crystal  functional  remark  Young's modulus E [GPa]
amorphous In9W5Se86  ML-r2SCAN+rVV10  a learned potential made the glass  16.0
melt-quenched amorphous germanium niobium silicon oxide (Nb/(Ge+Nb+Si) = 0.27, Si/(Ge+Nb+Si) = 0.18)  ML-r2SCAN+rVV10  a learned potential made the glass  50.4
amorphous Te82Sc18 oxide  ML-r2SCAN+rVV10  a learned potential made the glass  48.5
melt-quenched amorphous Ge–As–S (16 at.% Ge, 23 at.% As and 61 at.% S)  ML-r2SCAN+rVV10  a learned potential made the glass  14.8